Surrogate-model predictions for real and hypothetical materials (not calculations).

ML-r2SCAN run on amorphous C39Zr42B10O9 at 2.226 g/cm³ (remark: a learned potential made the glass) finished: ε(0) = 17.2
ML-r²SCAN+rVV10 with HSE06 band edges run on CuGaO₂ (011̄2) contacted by CrB₄ (100) (remark: this method failed a lab check) finished: n-type SBH = 0.87 eV